ML estimates for known or invented materials (not calculations)

ML-r2SCAN run on In₂Pd₄Hf₃ in P3̄m1 finished: elastic shear modulus = 33.9 GPa